Surrogate-model predictions for known or invented materials (not simulated directly)

crystal, functional, result
4H SiC(11-20) with a tetragonal CuInSe₂(101) overlayer, ML-r2SCAN+rVV10 with HSE06 band edges, valence-band offset (CuInSe₂ minus SiC) 0.89 eV
F-43m ZnS(110) on P42/nmc ZrO2(100), ML-r2SCAN+rVV10 with HSE06 band edges, valence-band offset (ZnS minus ZrO₂) 2.21 eV